formula & symmetry & theory & remark & result \\
\hline
C7H3Cl2O & C2/m & ML-r2SCAN+rVV10 & - & hole effective mass 4.9 mₑ \\
TlRhSe2 & R-3m & ML-r2SCAN+rVV10 & - & heat of formation -0.50 eV per atom \\
AlGaAs (Al fraction 0.25)/HgZnS (Hg fraction 0.5) heterojunction, coherently strained to (001)-oriented GaAs & - & ML-HSE06 + spin-orbit coupling & this method failed a lab check & CBM of the second layer relative to the first layer -0.95 eV \\
Ta$_{4}$Nb$_{2}$O$_{9}$ & No. 182 & ML-r²SCAN & - & static k value 17.2 \\